ML-r2SCAN+rVV10 with HSE06 band edges predicts that S vacancy in MgZn4Te4S [Imm2] (remark: further charges may be stable) has an acceptor ionization energy (0/-1) of 1.9 eV.